Surrogate-model predictions

{"compound": "Fe(110)/Au(100) stack", "method": "surrogate r2SCAN+rVV10", "W_sep [J/m²]": 3.61}
{"compound": "MgTiO₃(0001)/BaSnF₆(11-20) stack", "method": "surrogate r2SCAN+rVV10", "W_sep [J/m²]": 0.58}
{"compound": "ZnTe(100)/SrN₆(001) stack", "method": "surrogate r2SCAN+rVV10", "W_sep [J/m²]": 0.39}
{"compound": "Pnnm CuSe2(001) on Pnma TiSi(210)", "method": "surrogate r2SCAN+rVV10", "W_sep [J/m²]": 1.9}
{"compound": "CoAl(110)/ZrSi₂(001) stack", "method": "surrogate r2SCAN+rVV10", "remark": "this method has passed no lab check, and failed one on pairs that react", "W_sep [J/m²]": 3.05}
{"compound": "VTc(100)/Tl(0001) stack", "method": "surrogate r2SCAN+rVV10", "W_sep [J/m²]": 2.43}
{"compound": "Hf₂Te(100)/Sr₃Ti₂O₇(001) stack", "method": "surrogate r2SCAN+rVV10", "remark": "this method failed a lab check: work of separation", "W_sep [J/m²]": 1.12}
{"compound": "TaO₂(100)/Fe₃Al₂Si₄(021) stack", "method": "surrogate r2SCAN+rVV10", "W_sep [J/m²]": 1.81}
{"compound": "WC(11-20)/K(110) stack", "method": "surrogate r2SCAN+rVV10", "W_sep [J/m²]": 1.3}
{"compound": "Th₃N₄(0001)/MoSe₂(0001) stack", "method": "surrogate r2SCAN+rVV10", "W_sep [J/m²]": 0.44}
{"compound": "RuB₂(110)/Pt₃Si(10-1) stack", "method": "surrogate r2SCAN+rVV10", "W_sep [J/m²]": 3.57}
{"compound": "Ir(111)/BiOCl(001) stack", "method": "surrogate r2SCAN+rVV10", "remark": "this method failed a lab check: a work of adhesion's change between two substrates", "W_sep [J/m²]": 0.43}
{"compound": "Ta₆S(001)/Sr₂NI(0001) stack", "method": "surrogate r2SCAN+rVV10", "remark": "this method failed a lab check: work of separation", "W_sep [J/m²]": 0.6}
{"compound": "Rh(001) on BaWO4(101) (scheelite structure)", "method": "surrogate r2SCAN+rVV10", "remark": "this method failed a lab check: a work of adhesion's change between two substrates", "W_sep [J/m²]": 0.86}
{"compound": "Fd-3m NdMg2(100) on Fm-3m RbH(110)", "method": "surrogate r2SCAN+rVV10", "remark": "this method failed a lab check: work of separation", "W_sep [J/m²]": 0.87}
{"compound": "Rh(111)/LiAlO₂(100) stack", "method": "surrogate r2SCAN+rVV10", "remark": "this method failed a lab check: a work of adhesion's change between two substrates", "W_sep [J/m²]": 0.77}
{"compound": "AuSn(10-10)/Cr₂AlC(10-10) stack", "method": "surrogate r2SCAN+rVV10", "W_sep [J/m²]": 1.52}
{"compound": "C2/c Li3TaO4(001) on Cmme Pb2OClF(010)", "method": "surrogate r2SCAN+rVV10", "W_sep [J/m²]": 0.42}
{"compound": "Al(111) on WSi2(101) (molybdenum disilicide structure)", "method": "surrogate r2SCAN+rVV10", "remark": "this method has passed no lab check, and failed one on pairs that react", "W_sep [J/m²]": 2.45}
{"compound": "P213 RhSi(100) on Im-3m Ta(110)", "method": "surrogate r2SCAN+rVV10", "W_sep [J/m²]": 4.23}
{"compound": "BaTe₃(101)/LaLuO₃(111) stack", "method": "surrogate r2SCAN+rVV10", "W_sep [J/m²]": 0.83}
{"compound": "Fddd TiGe2(010) on C2/m Ga4GeO8(20-1)", "method": "surrogate r2SCAN+rVV10", "remark": "this method failed a lab check: work of separation", "W_sep [J/m²]": 0.74}
{"compound": "NaMgAs(001)/PdS(101) stack", "method": "surrogate r2SCAN+rVV10", "W_sep [J/m²]": 0.98}
{"compound": "CaO₂H₂(0001)/rhombohedral MoS₂(0001) stack", "method": "surrogate r2SCAN+rVV10", "W_sep [J/m²]": 0.27}
{"compound": "NbSb₂(20-1)/YAg(110) stack", "method": "surrogate r2SCAN+rVV10", "W_sep [J/m²]": 2.31}
{"compound": "ilmenite-type CaSnO₃(01-12)/SrCN₂(01-12) stack", "method": "surrogate r2SCAN+rVV10", "W_sep [J/m²]": 1.1}
{"compound": "Co(0001)/B-terminated TaB₂(0001) stack", "method": "surrogate r2SCAN+rVV10", "remark": "this method has passed no lab check, and failed one on pairs that react", "W_sep [J/m²]": 4.39}
{"compound": "Gd₃NbO₇(010)/Cu₂ZnGeS₄(001) stack", "method": "surrogate r2SCAN+rVV10", "W_sep [J/m²]": 0.73}
{"compound": "CuScO₂(11-20)/Sr₃Sn₂O₇(100) stack", "method": "surrogate r2SCAN+rVV10", "W_sep [J/m²]": 1.57}
{"compound": "ScPt₃(100)/HfRu(100) stack", "method": "surrogate r2SCAN+rVV10", "W_sep [J/m²]": 5.73}
{"compound": "Fm-3m Al(110) on P63/mmc GaSe(0001)", "method": "surrogate r2SCAN+rVV10", "remark": "this method failed a lab check: work of separation", "W_sep [J/m²]": 0.29}
{"compound": "Ce(111)/O-terminated PtCoO₂(0001) stack", "method": "surrogate r2SCAN+rVV10", "remark": "this method has passed no lab check, and failed one on pairs that react", "W_sep [J/m²]": 5}